Within ML-r2SCAN, rhombohedral Mo5Sr6O15 in R32, rhombohedral is found to have a κL,min of 1.09 W/m-K.

Within ML-r2SCAN, monoclinic PdZr2C in P21/m, monoclinic (remark: probably metallic, and in good metals electrons carry most of the heat) is found to have a κL,min of 0.96 W/m-K.

Within ML-r2SCAN, trigonal Ni6Co4Al5Sr5Ge10 in P-3m1, trigonal (remark: probably metallic, and in good metals electrons carry most of the heat) is found to have a κL,min of 0.92 W/m-K.

Within ML-r2SCAN+rVV10, orthorhombic SnIn4Se7 in Pmn21, orthorhombic is found to have a κL,min of 0.299 W/m-K.

Within ML-r2SCAN, monoclinic Pu2Pd3Se2 in C2/m, monoclinic (remark: probably metallic, and in good metals electrons carry most of the heat) is found to have a κL,min of 0.476 W/m-K.

tetragonal In2Ti6Ta5Si8 in P4/mbm, tetragonal was studied in ML-r2SCAN (remark: probably metallic, and in good metals electrons carry most of the heat), where its κL,min equals 1.13 W/m-K.

Within ML-r2SCAN, orthorhombic AlZn6CuTe2S6 in Pnma, orthorhombic is found to have a κL,min of 0.732 W/m-K.

Within ML-r2SCAN, CaCeNi6Pt2Ge2 in P6/mmm (remark: probably metallic, and in good metals electrons carry most of the heat) is found to have a κL,min of 0.89 W/m-K.

tetragonal Ga3InPd4La2 in P-4m2, tetragonal was studied in ML-r2SCAN (remark: probably metallic, and in good metals electrons carry most of the heat), where its κL,min equals 0.485 W/m-K.

tetragonal GaPt4La5 in P4/mmm, tetragonal was studied in ML-r2SCAN (remark: probably metallic, and in good metals electrons carry most of the heat), where its κL,min equals 0.393 W/m-K.

orthorhombic Cr2Ge4Te5 in Cmcm, orthorhombic was studied in ML-r2SCAN (remark: probably metallic, and in good metals electrons carry most of the heat), where its κL,min equals 0.502 W/m-K.

tetragonal AgY2Ca in P4/mmm, tetragonal was studied in ML-r2SCAN (remark: probably metallic, and in good metals electrons carry most of the heat), where its κL,min equals 0.479 W/m-K.